Machine-learning estimates for materials that may not exist:

At the ML-r2SCAN+rVV10 level, R-3m Sb2Te3(0001) on Cmc21 Ge2ON2(110) (remark: this method failed a lab check) shows an interface separation energy of 0.51 J/m².

At the ML-r2SCAN+rVV10 level, the Fe (100) (Im$\bar{3}$m)/Sb$_2$AsS$_2$ (20$\bar{1}$) (C2/m) interface (remark: this method failed a lab check) shows an interface separation energy of 1.98 J/m².